ML-r²SCAN predicts that W3Zr in contact with amorphous HfO2, with 2 O/nm² at the interface (remark: a learned potential made the glass; this method failed a lab check) has an effective metal work function of 3.83 eV.
ML-r²SCAN predicts that NiSb in contact with amorphous Al2O3 (remark: a learned potential made the glass; this method failed a lab check) has an effective metal work function of 4.77 eV.
ML-r²SCAN gives largely disordered HfAg in contact with amorphous Al2O3, with 7 O/nm² at the interface (remark: a learned potential made the glass; this method failed a lab check) an effective metal work function of 3.83 eV.
ML-r²SCAN gives largely disordered MoSr in contact with amorphous ZrO2 (remark: a learned potential made the glass; this method failed a lab check) an effective metal work function of 3.52 eV.
ML-r²SCAN predicts that Al3Mg in contact with amorphous ZrO2 (remark: a learned potential made the glass; this method failed a lab check) has an effective metal work function of 3.58 eV.
ML-r²SCAN predicts that crystalline Hf3Nb on amorphous SiO2 (remark: a learned potential made the glass; this method failed a lab check) has an effective metal work function of 3.69 eV.
ML-r²SCAN predicts that Zn3Ta on amorphous HfO2 with 2 O/nm² between them (remark: a learned potential made the glass; this method failed a lab check) has an effective metal work function of 4.13 eV.
ML-r²SCAN gives crystalline Lu3WC4 in contact with amorphous HfO2 (remark: a learned potential made the glass; this method failed a lab check) an effective metal work function of 3.75 eV.
ML-r²SCAN gives largely disordered HfRu in contact with amorphous Al2O3, with 4.5 O/nm² at the interface (remark: a learned potential made the glass; this method failed a lab check) an effective metal work function of 4.01 eV.
ML-r²SCAN gives CuSi in contact with amorphous Al2O3 (remark: a learned potential made the glass; this method failed a lab check) an effective metal work function of 4.21 eV.
ML-r²SCAN gives PbPt in contact with amorphous HfSiO4 (remark: a learned potential made the glass; this method failed a lab check) an effective metal work function of 4.33 eV.
ML-r²SCAN predicts that largely disordered TaLu in contact with amorphous HfO2, with 7 O/nm² at the interface (remark: a learned potential made the glass; this method failed a lab check) has an effective metal work function of 3.38 eV.
ML-r²SCAN predicts that Ga3Ir in contact with amorphous SiO2 (remark: a learned potential made the glass; this method failed a lab check) has an effective metal work function of 4.10 eV.
ML-r²SCAN predicts that AlTc in contact with amorphous Al2O3, with 2 O/nm² at the interface (remark: a learned potential made the glass; this method failed a lab check) has an effective metal work function of 4.30 eV.
ML-r²SCAN gives crystalline Mo3VC4 in contact with amorphous ZrO2 (remark: a learned potential made the glass; this method failed a lab check) an effective metal work function of 4.22 eV.
ML-r²SCAN gives Ca3Ta in contact with amorphous Al2O3 (remark: a learned potential made the glass; this method failed a lab check) an effective metal work function of 3.28 eV.
ML-r²SCAN gives crystalline NbC in contact with amorphous SiO2 (remark: a learned potential made the glass; this method failed a lab check) an effective metal work function of 4.05 eV.
ML-r²SCAN predicts that crystalline V3ZrZn4 on amorphous Al2O3 with 2 O/nm² between them (remark: a learned potential made the glass; this method failed a lab check) has an effective metal work function of 3.92 eV.
ML-r²SCAN gives Cd3Zn in contact with amorphous SiO2 (remark: a learned potential made the glass; this method failed a lab check) an effective metal work function of 3.89 eV.
ML-r²SCAN gives TaBe on amorphous HfO2 (remark: a learned potential made the glass; this method failed a lab check) an effective metal work function of 3.72 eV.
ML-r²SCAN predicts that Pt3Y in contact with amorphous HfO2 (remark: a learned potential made the glass; this method failed a lab check) has an effective metal work function of 4.35 eV.
ML-r²SCAN predicts that crystalline Hf3MoC4 in contact with amorphous SiO2 (remark: a learned potential made the glass; this method failed a lab check) has an effective metal work function of 3.92 eV.
ML-r²SCAN predicts that crystalline W3AlC4 in contact with amorphous Al2O3, with 7 O/nm² at the interface (remark: a learned potential made the glass; this method failed a lab check) has an effective metal work function of 4.49 eV.
ML-r²SCAN predicts that crystalline NbHfN2 on amorphous HfO2 with 7 O/nm² between them (remark: a learned potential made the glass; this method failed a lab check) has an effective metal work function of 4.74 eV.